Properties predicted by machine learning.

triclinic FrRu(SeO4)2 [#2] by ML-r2SCAN => hole mass 9.1 m_e
interface of InAs<sub>0.75</sub>Sb<sub>0.25</sub> with Hg<sub>0.625</sub>Mg<sub>0.375</sub>S<sub>0.75</sub>Te<sub>0.25</sub>, (001) orientation, at the in-plane lattice constant of GaSb by ML-HSE06 + SOC (remark: this method failed a lab check) => electron barrier from the first layer into the second 0.11 eV
triclinic Ba2SbRuO10 [#2] by ML-r2SCAN => formation energy -1.67 eV per atom
tetragonal HgCdTe<sub>2</sub>(112) [zincblende (110)] on an orthorhombic Sb<sub>2</sub>S<sub>3</sub>(100) substrate, coincidence cell 2 by ML-r2SCAN+rVV10 with HSE06 band edges => valence offset (film less substrate) 0.79 eV
Ba3CaSe4 [R3] by ML-r2SCAN+rVV10 => hole mass 1.18 m_e
fcc Pt, isolated Zr impurity by ML-r2SCAN => heat of solution from its element -4.37 eV
C10H9F2N3O [P-1], (101) surface by ML-r2SCAN+rVV10 => surface energy 0.14 J/m²
Ta<sub>2</sub>Rh<sub>2</sub>GaSb [P-42<sub>1</sub>m] by ML-r2SCAN => static dielectric constant 27.1